# Predictions of a model fitted to DFT for known or invented materials (not calculations)

Within an ML model of the study of adsorption in HSE06+D4 (starting from r2SCAN's structures), the (110) facet of Cr3Sn [C2/m] is found to have a HSE06+D4 adsorption energy of hydrogen of -0.8 eV.
The (001) facet of Ag2CdSnSeS3 [Cm] (from the bulk band edges) was studied in ML-HSE06 hybrid DFT, where its VBM depth below vacuum equals 5.7 eV.
AgAlSe2 (101) (I-42d) on a MgMoO4 (110) (C2/m) substrate was studied in ML-r2SCAN+rVV10 (remark: this method failed a lab check), where its work of separation equals 0.5 J m-2.
Within an ML model of the study of a defect (r2SCAN, against HSE06's band edges), Co on Ge's site in Sn3GeO5 [P21] (remark: further charges may be stable) is found to have a ΔHf of the defect at EF = E_VBM + Eg/2 in its most favorable growth limit of 0.6 eV.
Within ML-r2SCAN+rVV10 with HSE06 band edges, the interface between Ti (0001) and fluorite-structured BaF2 (111) is found to have an n-type Schottky barrier of 1.8 eV.
NbZn15 [P-6m2] was studied in ML-r2SCAN meta-GGA, where its estimated bandgap energy equals 0.0 eV.
Ga0.06Ge0.25Te0.69 glass was studied in ML-r2SCAN+D3 (remark: a learned potential made the glass), where its formation energy equals 0.0 eV per atom.
a Ca5Au3/Si (100) Schottky junction, with segregated Se was studied in ML-r2SCAN meta-GGA, where its interface energy per unit area equals -0.4 J m-2.
Cs2HgTiO4 [P21/m] was studied in ML-r2SCAN+U, where its me* equals 0.9 m_e.
Within ML-HSE06 with spin–orbit coupling, the AlGaAs (Al content 93.75%)/InGaP (In content 12.5%) heterojunction on InAs(001) (remark: this method failed a lab check) is found to have a conduction band offset ΔEc (positive if lower in the first layer) of -0.3 eV.
Within ML-r2SCAN meta-GGA, Ag3VF8 [C222] is found to have a G-modulus of 6 GPa.
Within ML-r2SCAN meta-GGA, the (110) facet of BaSrAlMoO6 [F-43m] is found to have an E_vac − EF of 3.7 eV.
LaSbOP2 [P4/nmm] was studied in ML-optB86b-vdW, where its E_f equals -1.4 eV per atom.
BaSi2N2H10 (2L) was studied in ML-r2SCAN+rVV10 (remark: this method failed a lab check), where its work of separation equals 0.30 J m-2.
The (001) surface of K2Ti2O5 [C2/m] was studied in ML-r2SCAN+U+rVV10, where its VBM depth below vacuum equals 5.4 eV.
Within ML-r2SCAN meta-GGA, platinum dissolved at low concentration in β-calcium metal is found to have an enthalpy of dissolution of the solute from its elemental form of -1.4 eV.